Rough figures, taken from calculations and perturbed at random

monoclinic hafnium oxide (P2_1/c), vacancy–S complex (Vac_O–S_O) / approximate HSE06 (remark: a level of S_O–v_O may be missing) / charge-state transition level (+/0) referenced to the VBM 4.49 eV
corundum alumina, migration of the Be_Al–Vac_Al pair, q = -4 / approximate r2SCAN (remark: The guest and the vacancy have formal charges of one sign, so they may repel, and be kept together only by the definition) / E_mig within the (0 0 1) plane 2.72 eV